Estimates from a network trained on simulations for materials that may not exist:

With ML-HSE06+SOC, we obtain for the Hg0.375Zn0.5Cd0.125Te/CdTe heterojunction, strained to HgTe (001) (remark: this method failed a lab check) a band offset CBM(CdTe) − CBM(Hg0.375Zn0.5Cd0.125Te) of 0.3 eV.

With ML-HSE06+SOC, we obtain for GaAs0.9375Sb0.0625/In0.1875Al0.3125Ga0.5As on InP(001) (remark: this method failed a lab check) a band offset CBM(In0.1875Al0.3125Ga0.5As) − CBM(GaAs0.9375Sb0.0625) of 0.3 eV.

Calculations on In0.75Ga0.25As0.5P0.5/HgSe0.6875Te0.3125 on In0.5Al0.5As(001) with ML-HSE06+SOC (remark: this method failed a lab check) yield a band offset CBM(HgSe0.6875Te0.3125) − CBM(In0.75Ga0.25As0.5P0.5) of -0.7 eV.

Calculations on InSb/In0.3125Al0.6875As0.3125P0.6875 on In0.1875Ga0.8125P(001) with ML-HSE06+SOC (remark: this method failed a lab check) yield a band offset CBM(In0.3125Al0.6875As0.3125P0.6875) − CBM(InSb) of 0.5 eV.